## monoclinic ordered In0.75Sc0.25N [Cm], neutral N vacancy defect, N-rich limit
ML-r2SCAN results
formation enthalpy: 0.97 eV